# Approximate values from a learned model for possibly hypothetical materials (not calculations)

ScAgP2Se6 (P-31c, #163), bromine replacing selenium by ML-r2SCAN+rVV10 with HSE06 band edges (remark: further charges may be stable) → transition level above valence band (+1/0) 0.99 eV
Sn2HfSr3O9 (P-3m1, #164) by ML-DFT-r2SCAN (remark: without LO-TO splitting) → top optical phonon 837 cm-1
a-GaGeTe (atomic ratio Ga:Ge:Te = 13:11:76) by ML-r2SCAN+D3 (remark: a learned potential made the glass) → formation energy -0.04 eV/atom
BiAu3O4 (P-6m2) by ML-r2SCAN+U → plasma frequency 2.29 eV
Zn4B3Ir8Pt3 (Pn-3) by ML-DFT-r2SCAN → energy of formation -0.27 eV/atom
largely disordered Zr3Pt on amorphous HfO2 by ML-DFT-r2SCAN (remark: a learned potential made the glass; this method failed a lab check) → effective work function 3.56 eV
Cs2Br3O8(BrO3) (P63), (11-20) surface by ML-DFT-r2SCAN → surface energy 0.16 J/m2
crystalline Ni3Ag gate on a-HfO2, with 7 interfacial O atoms per nm² by ML-DFT-r2SCAN (remark: a learned potential made the glass) → unrelaxed work of separation 2.38 J/m²
MoGa2V5O14 (P1, #1) by ML-DFT-r2SCAN → mean electron mass 6.9 m_e
MnCdSiO5 (C2/c, #15) by ML-DFT-HSE06 → estimated band gap 2.94 eV
KRbCrH5 (P-1) by ML-DFT-r2SCAN → estimated band gap 2.87 eV
Cmc21 Sr2Nb2O7(010) on P-3c1 Mg4Ta2O9(0001) by ML-r2SCAN+rVV10 (remark: this method failed a lab check) → work of separation 1.16 J/m²
CsHf2FSe2O8 (P-1), (010) surface, from the bulk band edges by ML-DFT-HSE06 → ionization energy 6.87 eV
Ru3S (P2), (120) surface by ML-DFT-r2SCAN → surface energy 1.61 J/m2
Au4RhSc5 (P4/mmm, #123) by ML-DFT-r2SCAN → energy of formation -0.88 eV/atom
CaMgSc10S12 (P3m1), Sc migration by the vacancy mechanism, path: the easiest by ML-r2SCAN+rVV10 on a learned potential's paths → migration barrier 1.71 eV
SrLaPtSn2 (C2/m), (001) surface by ML-RPBE → adsorption energy of COOH by RPBE -1.11 eV
a-Zn23.6Pb19.8Ta3.8O52.8 by ML-DFT-r2SCAN (remark: a learned potential made the glass) → static dielectric constant 18.7
Al6CoGe2 (P-62m, #189), (10-10) surface by ML-DFT-r2SCAN → work function 4.25 eV
K2Cr(SO4)2·6H2O (P2_1/c, #14), (010) surface, from the bulk band edges by ML-DFT-HSE06 → ionization energy 4.81 eV
a-Si23.3La9.5Sc2.5O64.7 by an ML model of a learned potential → density 3.52 g/cm³
La3BTe6 (Cmc2_1, #36), temperature: 300 by ML-DFT-r2SCAN → mean lattice thermal conductivity with one isotope of each element at 300 K by the Boltzmann equation in r2SCAN 1.25 W/(m K)
BaRb2SiO4 (C2/m, #12) by ML-HSE06 with spin-orbit coupling where it matters, over all directions → mean electron mass 0.46 m_e
Cu3Au(111) on YAlO3(010) (orthorhombic perovskite structure) by ML-r2SCAN+rVV10 with HSE06 band edges → electron barrier 4.21 eV
LaPt2In (Amm2), (311) surface by ML-DFT-r2SCAN → surface energy 1.01 J/m2
Au2Pt3Bi2In2Zn4 (R-3m, #166) by ML-r2SCAN+rVV10 → bulk modulus 106 GPa
F-43m LiZnP(110)/Im-3m W(100) by ML-r2SCAN+rVV10 (remark: this method failed a lab check) → work of separation 3.10 J/m²
I-42d SiO2(101)/P4_2/mnm TiO2(100) interface by ML-r2SCAN+rVV10 with HSE06 band edges → valence offset (film less substrate) -1.17 eV
a-AsTe (atomic ratio As:Te = 55:45) by ML-DFT-HSE06 (remark: a learned potential made the glass) → estimated gap without tail states 1.36 eV
C10H24ZnCl2N4S2 (P-1, #2) by ML-DFT-HSE06 → electronic permittivity 2.68
SrCoO2 (Cmcm) by ML-r2SCAN+U+rVV10 → shear modulus 43.9 GPa
NbTaCsO6 (P4_2/mmc, #131) by ML-DFT-r2SCAN → phonon-limited resistivity at 300 K 76 μΩ cm